Estimated by a model fitted to DFT

HfIr3(111) [Pm-3m]/Pd(111) [Fm-3m] interface / ML-estimated r2SCAN+rVV10 / work of separation 4.95 J/m²
I4/mmm Bi2O2Se(101) on R-3m CaCN2(01-12) / ML-estimated r2SCAN+rVV10 / work of separation 0.46 J/m²
Ag2F(01-11) [P-3m1]/Ba2BiSbO6(01-12) [R-3] interface / ML-estimated r2SCAN+rVV10 (remark: this method failed a lab check: work of separation) / work of separation 0.96 J/m²
ScF3(110) [Pm-3m]/InGaP2(001) [P-4m2] [zincblende (100)] interface / ML-estimated r2SCAN+rVV10 / work of separation 0.46 J/m²
Ca4P2O(001) [I4/mmm]/TlBr(100) [Pm-3m] interface / ML-estimated r2SCAN+rVV10 / work of separation 0.46 J/m²
Pt2Si(101) [I4/mmm]/NdNbO4(010) [C2/c] interface / ML-estimated r2SCAN+rVV10 (remark: this method failed a lab check: work of separation) / work of separation 0.75 J/m²
Pnma Ni2Si(001) on Fd-3m LaNi2(110) / ML-estimated r2SCAN+rVV10 / work of separation 4.01 J/m²
P63mc InN(10-10) on I-42m Cu2CdGeSe4(001) / ML-estimated r2SCAN+rVV10 / work of separation 1.06 J/m²
BiO2(100) [C2/c]/InF3(01-12) [R-3c] interface / ML-estimated r2SCAN+rVV10 / work of separation 0.37 J/m²
Cr5B3(112) [I4/mcm]/Mg(10-10) [P63/mmc] interface / ML-estimated r2SCAN+rVV10 / work of separation 2.88 J/m²
Ag2F(01-11) [P-3m1]/Cu2SnTe3(121) [Imm2] interface / ML-estimated r2SCAN+rVV10 / work of separation 0.9 J/m²
PtSb(10-10) [P63/mmc]/HgCdO2(11-1) [C2/m] interface / ML-estimated r2SCAN+rVV10 (remark: this method failed a lab check: work of separation) / work of separation 0.7 J/m²
Ni(111) on ZrO2(−111) (baddeleyite structure) / ML-estimated r2SCAN+rVV10 (remark: this method failed a lab check: a work of adhesion's change between two substrates) / work of separation 1.47 J/m²
GaN(11-20) [P63mc]/TlCl(100) [Pm-3m] interface / ML-estimated r2SCAN+rVV10 / work of separation 0.47 J/m²
Cmcm ZrGe2(001) on P4/nmm TaMoN(001) / ML-estimated r2SCAN+rVV10 / work of separation 1.55 J/m²
W(110) coating on GeO2(101) (rutile type) / ML-estimated r2SCAN+rVV10 (remark: this method failed a lab check: a work of adhesion's change between two substrates) / work of separation 3.18 J/m²
Pbcn V2C(110) on Pnma Sr3GeO(100) / ML-estimated r2SCAN+rVV10 (remark: this method failed a lab check: work of separation) / work of separation 2.25 J/m²
Zr2Si(001) [I4/mcm]/NbRh3(110) [Pm-3m] interface / ML-estimated r2SCAN+rVV10 / work of separation 4.95 J/m²
NiF2(100) [P42/mnm]/ZrO2(111) [Fm-3m] interface / ML-estimated r2SCAN+rVV10 / work of separation 1.33 J/m²
BaNbO3(110) [Pm-3m]/Co2Si(001) [Pnma] interface / ML-estimated r2SCAN+rVV10 / work of separation 1.54 J/m²
Mo2N(100) [I41/amd]/NbP(103) [I41md] interface / ML-estimated r2SCAN+rVV10 / work of separation 3.04 J/m²
Fm-3m PaN(100) on P-3m1 Rb2PtC2(10-10) / ML-estimated r2SCAN+rVV10 (remark: this method failed a lab check: work of separation) / work of separation 0.45 J/m²
P63/mmc Be(10-10) on P2/c ScTaO4(11-1) / ML-estimated r2SCAN+rVV10 (remark: this method failed a lab check: work of separation) / work of separation 1.39 J/m²
LaPd3(110) [Pm-3m]/Pd3S(001) [Cmcm] interface / ML-estimated r2SCAN+rVV10 / work of separation 3.15 J/m²